Estimated by a model fitted to DFT

[ML-HSE06] wurtzite GaN, Cl at a site normally held by N as a nearest neighbour of one B atom in place of a host Ga atom: complex binding energy for total charge 0 = 1.26 eV
[surrogate HSE06] monoclinic HfO2 in P21/c, W-on-Hf substitution and the Nb_Hf substitutional defect on neighbouring sites: pair binding energy at total charge -1 = 0.08 eV
[ML-estimated HSE06] 3C-SiC, nearest-neighbor pair of an oxygen atom occupying a carbon site and a beryllium atom occupying a silicon site: binding energy for Be_Si(-2) + O_C(+2) → Be_Si–O_C(0) = 3.46 eV